Estimates for ideal, clean interfaces

Within ML-estimated r2SCAN+rVV10, a CuRhO2(10-14) [R-3m]/Si(110) [Fd-3m] junction is found to have a work of separation of 3.3 J/m².
a Cu3Al(001) [Pmmn]/SnS2(0001) [P-3m1] junction was studied in ML-estimated r2SCAN+rVV10 (remark: this method failed a lab check: work of separation), where its work of separation equals 1.2 J/m².